Estimated by a model fitted to DFT

At the estimated r2SCAN+rVV10 level, PtGe (101) on Ni2B (110) shows a separation work of 3.69 J m⁻².
At the estimated r2SCAN+rVV10 level, LaGa2 (10-12) on CaMg2N2 (0001) (remark: this method failed a lab check: work of separation) shows a separation work of 1.23 J m⁻².